These calculated values have been blurred a little, so none is exact.

Next is B in place of Al or Ga at the interface of Al0.25Ga0.75N on GaN(0001) (2.85×10¹⁴ per cm²), where approximate HSE06 hybrid DFT puts the shift of the band offsets (Al0.25Ga0.75N less GaN) at -0.02 eV.
The shift of the band offsets (Al0.5Ga0.5As less GaAs) for Sc in place of Al or Ga at the interface of Al0.5Ga0.5As on GaAs(001) (1.56×10¹⁴ per cm²), according to approximate r2SCAN meta-GGA, is about 0.0 eV.
Note that the approximate r2SCAN meta-GGA shift of the band offsets (Al0.25Ga0.75As less GaAs) for Fe in place of Al or Ga at the interface of Al0.25Ga0.75As on GaAs(001) (1.56×10¹⁴ per cm²) is 0.02 eV.
The predicted shift of the band offsets (Ge less Si) for interstitial oxygen at the interface of germanium grown on (111)-oriented silicon (1.95×10¹⁴ cm⁻²), using approximate r2SCAN meta-GGA, is about -0.03 eV.
